crystal	space group	functional	stiffness matrix element C44 [GPa]
Pt₉ScNi₂	P4/mmm	ML-DFT-r2SCAN	107.3
La6MgGa	I4/mmm	ML-DFT-r2SCAN	28.4
YAuNbIn	F4̄3m	ML-DFT-r2SCAN	52.3
KC₂O₂	C2/m	ML-DFT-r2SCAN	10.5